Machine-learning estimates, not calculations

ML-estimated r2SCAN+rVV10 gives Pm-3m FeCo(110) on Pm-3m ZrIr3(110) a work of separation of 5 J/m².

ML-estimated r2SCAN+rVV10 predicts that the N-terminated molybdenum mononitride (11−20) (δ-MoN type)/Al3Sc(111) interface (remark: this method has passed no lab check, and failed one on pairs that react) has a work of separation of 2.5 J/m².

ML-estimated r2SCAN+rVV10 predicts that the germanium dioxide (0001) (quartz structure)/yttrium(0001) interface (remark: this method failed a lab check: a work of adhesion's change between two substrates) has a work of separation of 3.2 J/m².

ML-estimated r2SCAN+rVV10 gives a film of hexagonal ruthenium(10-10) on orthorhombic palladium monosilicide (011) a work of separation of 3.9 J/m².

ML-estimated r2SCAN+rVV10 predicts that Fm-3m RbH(110) on Pnma LaInO3(100) has a work of separation of 0.9 J/m².

ML-estimated r2SCAN+rVV10 predicts that a film of rhombohedral Zr3O(0001) on tetragonal copper aluminum diselenide (103) (remark: this method failed a lab check: work of separation) has a work of separation of 2.7 J/m².

ML-estimated r2SCAN+rVV10 gives a film of orthorhombic CaAg(111) on orthorhombic V6Si5(010) a work of separation of 2.1 J/m².

ML-estimated r2SCAN+rVV10 predicts that a film of tetragonal molybdenum disilicide (001) on cubic AuZn(111) has a work of separation of 2.4 J/m².